Crystal  Theory  Remark  ΔVt [V]
amorphous SiO2/HfO2 with an oxide layer of 50% Ga and 50% Pa  ML-r2SCAN  a learned potential made the glass; this method failed a lab check; the HfO2 is largely crystalline  -0.034
a-SiO₂/(Ge,Ga)Ox/a-HfO₂ (Ge:Ga = 75:25 in the interlayer)  ML-r2SCAN  a learned potential made the glass; this method failed a lab check; the HfO2 is largely crystalline  -0.006
amorphous SiO₂/HfO₂ with a mixed-oxide dipole layer (50% Ta, 50% Tl, 10.9×10¹⁴ cations/cm²)  ML-r2SCAN  a learned potential made the glass; this method failed a lab check; the HfO2 is largely crystalline  -0.667
a-SiO₂/(Nb,Sr)Ox/a-HfO₂ (Nb:Sr = 50:50 in the interlayer)  ML-r2SCAN  a learned potential made the glass; this method failed a lab check; the HfO2 is largely crystalline  -0.678
amorphous SiO₂/HfO₂ stack with a layer of thulium oxide  ML-r2SCAN  a learned potential made the glass; this method failed a lab check; the HfO2 is largely crystalline  -0.244
amorphous SiO2/HfO2 with an oxide layer of 75% Mo and 25% Sc  ML-r2SCAN  a learned potential made the glass; this method failed a lab check; the HfO2 is largely crystalline  -0.197
a-SiO₂/(Lu,P)Ox/a-HfO₂ (Lu:P = 75:25 in the interlayer)  ML-r2SCAN  a learned potential made the glass; this method failed a lab check; the HfO2 is largely crystalline  -0.247
amorphous SiO₂/HfO₂ with a mixed-oxide dipole layer (50% Ga, 50% Sn, 10.9×10¹⁴ cations/cm²)  ML-r2SCAN  a learned potential made the glass; this method failed a lab check; the HfO2 is largely crystalline  0.045
a-SiO₂/(Y,Ge)Ox/a-HfO₂ (Y:Ge = 75:25 in the interlayer)  ML-r2SCAN  a learned potential made the glass; this method failed a lab check; the HfO2 is largely crystalline  -0.306
amorphous SiO2/HfO2 with an oxide layer of 50% Be and 50% V  ML-r2SCAN  a learned potential made the glass; this method failed a lab check; the HfO2 is largely crystalline  -0.007
amorphous SiO2/HfO2 with an oxide layer of Ho, at 10.9×10¹⁴ cations/cm²  ML-r2SCAN  a learned potential made the glass; this method failed a lab check; the HfO2 is largely crystalline  -0.340
amorphous SiO2/HfO2 with an oxide layer of 75% Al and 25% Mo  ML-r2SCAN  a learned potential made the glass; this method failed a lab check; the HfO2 is largely crystalline  0.130
amorphous SiO2/HfO2 with an oxide layer of 50% Ca and 50% W  ML-r2SCAN  a learned potential made the glass; this method failed a lab check; the HfO2 is largely crystalline  -0.493
SiO₂/HfO₂ (amorphous, dipole layer: U oxide, cation dose: 10.9×10¹⁴/cm²)  ML-r2SCAN  a learned potential made the glass; this method failed a lab check; the HfO2 is largely crystalline  -0.257
amorphous SiO₂/HfO₂ stack with a layer of strontium oxide  ML-r2SCAN  a learned potential made the glass; this method failed a lab check; the HfO2 is largely crystalline  -1.148
amorphous SiO₂/HfO₂ stack with a layer of phosphorus oxide  ML-r2SCAN  a learned potential made the glass; this method failed a lab check; the HfO2 is largely crystalline  -0.478